Machine-learning estimates, not calculations

Mg(0001) on B-ended YB2(0001) (aluminium diboride structure) | ML-predicted r²SCAN+rVV10 (remark: this method has passed no lab check, and failed one on pairs that react) | work of separation W<sub>sep</sub>: 4.22 J m⁻²
P42/mnm IrO2(110) on Pa-3 RuTe2(100) | ML-predicted r²SCAN+rVV10 (remark: this method failed a lab check: work of separation) | work of separation W<sub>sep</sub>: 2.01 J m⁻²
Ti<sub>2</sub>C(110) [Fd-3m]/YRh<sub>2</sub>(110) [Fd-3m] junction | ML-predicted r²SCAN+rVV10 | work of separation W<sub>sep</sub>: 4.23 J m⁻²
NdSb(100) [Fm-3m]/ZrH<sub>2</sub>(101) [I4/mmm] junction | ML-predicted r²SCAN+rVV10 | work of separation W<sub>sep</sub>: 1.23 J m⁻²